Surrogate-model predictions

a film of mercury polonide (100) on yttrium dihydride (111) was studied in ML-estimated r2SCAN+rVV10, where its interfacial work of separation equals 1.9 J/m2. I-42d AgInS2(110) on F-43m BeTe(110) was studied in ML-estimated r2SCAN+rVV10, where its interfacial work of separation equals 1.3 J/m2. Within ML-estimated r2SCAN+rVV10, a film of Zr3Te (100) on manganese arsenide (10-10) is found to have an interfacial work of separation of 2.5 J/m2. a film of copper (111) on PmPo (100) was studied in ML-estimated r2SCAN+rVV10, where its interfacial work of separation equals 1.9 J/m2. Within ML-estimated r2SCAN+rVV10, a film of tetragonal zirconia (001) on Rb2Se3 (010) is found to have an interfacial work of separation of 0.5 J/m2. a film of calcium chloride (100) on SrAgP (10-10) was studied in ML-estimated r2SCAN+rVV10, where its interfacial work of separation equals 0.3 J/m2. Pmmn Ag3Sn(001) on Pm-3n V3Si(100) was studied in ML-estimated r2SCAN+rVV10, where its interfacial work of separation equals 2.7 J/m2. Within ML-estimated r2SCAN+rVV10, a film of Li2PdO2 (011) on InGaN2 (010) [wurtzite (10-10)] is found to have an interfacial work of separation of 1.1 J/m2.